These calculated values have been blurred a little, so none is exact.

Entry for the Se-for-Si substitution in layer 4 of a-Ti0.50(Si,Ge)0.50/Si0.5Ge0.5 interface sample 13 (site 2, NN: 2 Ge + 2 Si): approximate r2SCAN (VASP, relaxed) change in electron Schottky barrier height = about -0.80 eV.
Approximate r2SCAN+rVV10 with HSE06 band edges puts the CBM of BiOCl relative to HfS2 for a BiOCl/HfS2 heterobilayer at about 0.40 eV.
The table lists the approximate r2SCAN energy barrier for three-dimensional migration for Cu diffusing interstitially in zinc-blende boron nitride (#216, charge state +1) as 0.83 eV.
This section concerns a TiNBr/ZnPS3 heterobilayer (remark: this method failed a lab check: barrier for holes), whose VBM of ZnPS3 relative to TiNBr in approximate r2SCAN+rVV10 with HSE06 band edges is about 0.42 eV.
This section concerns Sb on Ge's site next to interstitial H in diamond-cubic Ge (Fd-3m), whose binding energy (EF at the VBM, energy released on pairing) in approximate HSE06 is about -0.07 eV.
System: the orthorhombic BaAu2P4 (001)/cubic ZnS (110) interface; functional: approximate r2SCAN+rVV10 with HSE06 band edges; CBM of BaAu2P4 relative to ZnS: about -1.01 eV.
Result for the GaAs0.1875Sb0.8125/InAs0.8125Sb0.1875 interface on InAs(001), approximate HSE06+SOC level, VBM of GaAs0.1875Sb0.8125 relative to InAs0.8125Sb0.1875: about 0.34 eV.
The approximate dielectric-dependent hybrid+SOC value of the VBM of SrSn0.75Ge0.25O3 relative to CaZrO3 for SrSn0.75Ge0.25O3/CaZrO3 on SrTiO3(001) is about -0.22 eV.
The approximate r2SCAN number for the binding energy ((B_Be-H_i)′′ formed from B_Be′ + H_i′, energy released on pairing) of the B-H pair (B_Be–H_i) in alpha-beryllium oxide is about 0.70 eV.
For a system consisting of Ga migration by the vacancy mechanism in W (Im-3m, bcc, on W's site, paired with a vacancy of W), the approximate r2SCAN impurity-vacancy binding energy (positive for attraction) is 0.40 eV.
Note that the approximate HSE06 binding energy ((Cd_Ga-v_N)•• formed from Cd_Ga× + v_N••, energy released on pairing) for the Cd-vacancy pair (CdGa–VN) in wurtzite gallium nitride (#186) is about 2.23 eV.
